Estimates, from a fitted model

For each compound: ML-estimated static dielectric constant; ML-estimated thermal conductivity [W/m·K]; ML-estimated bandgap [eV]; ML-estimated bulk modulus [GPa]
ErSi2BiO7: 13.3, 1.88, 4.24, 109
Cr4YAgO8: 11.7, 3.76, 2.73, 186
NaSrVO4: 10.0, 2.51, 3.67, 63
MoI2O6: 14.8, 2.12, 2.47, 36.4
Ca0.42Sr0.58MnO3: 37.6, 2.40, 1.51, 168
Na1.01Ag0.99WO4: 8.5, 1.13, 3.39, 59
La1.5Pr0.5MgSnO6: 19.7, 2.58, 4.59, 149
Na2Cu2SeO6: 7.5, 2.41, 2.45, 51